Surrogate-model predictions for possibly hypothetical materials

The (001) surface of YPd2 (Immm) was studied in ML-r²SCAN+rVV10, where its surface energy σ equals 1.60 J m⁻².